# Learned estimates of DFT results for possibly hypothetical materials

Task: estimate the ML-r2SCAN+rVV10 result for the ScPd$_{3}$ (11-22) surface (P6$_{3}$/mmc, no. 194).
Answer: specific surface energy 2.02 J/m^2